ML estimates for known or invented materials (not simulated directly).

Compound, Symmetry, Functional, Electron effective mass [m0]
InOF, P-4m2, ML-r2SCAN, 0.263